Th₅Zn₄₅Ni₄Pd₆ (I4₁/amd) by ML-r2SCAN -> estimated band gap 0.00 eV
PtSn₄/AlN(10-10) Schottky contact by ML-r2SCAN with HSE06 band edges (remark: this method failed a lab check) -> n-type Schottky barrier 2.69 eV
Sr2TiSiO6 (P21) by ML-HSE06, on the structure from r2SCAN -> ε∞ (HSE06) 3.67
SrSn₀.₇₅Ti₀.₂₅O₃/SrZr₀.₇₅Sn₀.₂₅O₃ heterojunction grown on NdGaO₃(001) by an ML model of a dielectric-dependent hybrid + SOC (remark: this method failed a lab check) -> conduction band offset (second layer relative to the first layer) 0.87 eV
a-SiO₂/(Ca,Tl)Ox/a-HfO₂ (Ca:Tl = 50:50 in the interlayer) by ML-r2SCAN (remark: a learned potential made the glass; this method failed a lab check; the HfO2 is largely crystalline) -> Vt shift -1.025 V
amorphous Sr₀.₂₆As₀.₄₄Se₀.₃ by ML-r2SCAN+rVV10 (remark: a learned potential made the glass) -> density 4.66 g/cc
ScAg/H-terminated diamond(100) Schottky contact by ML-r2SCAN with HSE06 band edges (remark: this method failed a lab check) -> n-type Schottky barrier 4.47 eV
Zr₁₆Cu₇Sb₉Te₃N₁₆ (P4/mmm) by ML-r2SCAN -> compression modulus 77 GPa
CsRa26Se26F (Fm-3m) by ML-r2SCAN -> compression modulus 32.7 GPa
BaErAgSe3 (R3), (0001) surface by ML-r2SCAN (remark: 4f levels left out) -> ionization energy 4.87 eV
TlCu₃Te₂ (C2/m) by ML-DD-r2SCANH with spin-orbit coupling -> estimated band gap 0.69 eV
Ca₂SrUO₆ (P2₁/c) by ML-r2SCAN -> estimated band gap 2.41 eV